Estimates, from a fitted model

# ML-estimated ε_∞; ML-estimated highest phonon frequency [cm^-1]; ML-estimated atomic volume Ω [Å³]
Tb3Gd3Tm2O12 (terbium gadolinium thulium oxide), 3.91, 640, 14.63
YbAlTl2O6, 5.1, 710, 12.47
ZrBi2Br6, 5.5, 230, 32.9
CaTi4Cu3S12, 13.0, 390, 18.19
Ag3CoCl2 (silver cobalt chloride), 5.2, 230, 19.43
ZrNH, 7.6, 1200, 10.33
PN, 5.6, 960, 13.00
Al0.64In0.13Ga0.23Ni0.04N0.96, 4.64, 790, 11.26